Surrogate-model predictions

estimated HSE06 predicts that Ag incorporated on the Ga sublattice next to Sc incorporated on the Ga sublattice (Ag_Ga–Sc_Ga) in GaN has a complex binding energy (energy released on pairing) for Ag_Ga¹⁺ + Sc_Ga⁰ → (Ag_Ga–Sc_Ga)¹⁺ of 0.01 eV. ML-estimated HSE06 gives substitutional Al next to the vacancy (Al_Si–V_Si) in Si a complex binding energy (energy released on pairing) for neutral defects of 1.76 eV. ML-HSE06 gives La incorporated on the B sublattice next to a C interstitial (La_B–C_i) in cubic BAs (F-43m) a complex binding energy (energy released on pairing) for La_B⁰ + C_i⁰ → (La_B–C_i)⁰ of 0.46 eV. ML-HSE06 predicts that B incorporated on the Al sublattice next to La incorporated on the Al sublattice (B_Al–La_Al) in sapphire (Al2O3) has a complex binding energy (energy released on pairing) for B_Al¹⁺ + La_Al⁰ → (B_Al–La_Al)¹⁺ of 1.08 eV. ML-estimated HSE06 predicts that Cl incorporated on the As sublattice next to O incorporated on the As sublattice (Cl_As–O_As) in GaAs has a complex binding energy (energy released on pairing) for Cl_As¹⁺ + O_As¹⁻ → (Cl_As–O_As)⁰ of 0.95 eV. surrogate HSE06 gives F incorporated on the O sublattice next to a C interstitial (F_O–C_i) in beta-Ga2O3 (C2/m) a complex binding energy (energy released on pairing) for F_O¹⁺ + C_i⁰ + 2 e⁻ → (F_O–C_i)¹⁻ of 0.44 eV. surrogate HSE06 predicts that a Be interstitial next to a native O interstitial (Be_i–O_i) in HfO2 (Pca21) has a complex binding energy (energy released on pairing) for Be_i²⁺ + O_i¹⁺ → (Be_i–O_i)³⁺ of -0.21 eV. surrogate HSE06 gives Ca on In's site next to Sc on In's site in bixbyite In2O3 (Ia-3) a complex binding energy (energy released on pairing) for neutral defects of 0.34 eV. ML-HSE06 predicts that Ga incorporated on the Be sublattice next to Ti incorporated on the Be sublattice (Ga_Be–Ti_Be) in bromellite (BeO) has a complex binding energy (energy released on pairing) for Ga_Be¹⁻ + Ti_Be⁰ → (Ga_Be–Ti_Be)¹⁻ of 1.12 eV. ML-HSE06 predicts that Al on Si's site next to Te on O's site in alpha-quartz SiO2 (P3221) has a complex binding energy (energy released on pairing) for Al_Si¹⁻ + Te_O⁰ → (Al_Si–Te_O)¹⁻ of 0.33 eV. surrogate HSE06 gives Y incorporated on the In sublattice next to Y incorporated on the In sublattice (Y_In–Y_In) in InP a complex binding energy (energy released on pairing) for neutral defects of -0.07 eV. surrogate HSE06 gives Cl incorporated on the O sublattice next to a vacancy on the Sn sublattice (Cl_O–V_Sn) in rutile SnO2 (P42/mnm) a complex binding energy (energy released on pairing) for Cl_O¹⁺ + V_Sn⁰ → (Cl_O–V_Sn)¹⁺ of 2.48 eV. estimated HSE06 predicts that Ge incorporated on the Sc sublattice next to a vacancy on the O sublattice (Ge_Sc–V_O) in cubic Sc2O3 (Ia-3) has a complex binding energy (energy released on pairing) for Ge_Sc¹⁻ + V_O¹⁻ → (Ge_Sc–V_O)²⁻ of 1.69 eV. ML-HSE06 predicts that Mg on Zr's site next to interstitial O in monoclinic ZrO2 (P21/c) has a complex binding energy (energy released on pairing) for Fermi level at the conduction band minimum of -0.42 eV. estimated HSE06 predicts that Br incorporated on the Te sublattice next to Re incorporated on the Cd sublattice (Br_Te–Re_Cd) in CdTe has a complex binding energy (energy released on pairing) for Br_Te¹⁺ + Re_Cd⁰ + e⁻ → (Br_Te–Re_Cd)⁰ of 0.36 eV. ML-estimated HSE06 predicts that the vacancy next to a Cu interstitial (V_Ge–Cu_i) in Ge has a complex binding energy (energy released on pairing) for V_Ge³⁻ + Cu_i¹⁺ → (V_Ge–Cu_i)²⁻ of 1.54 eV.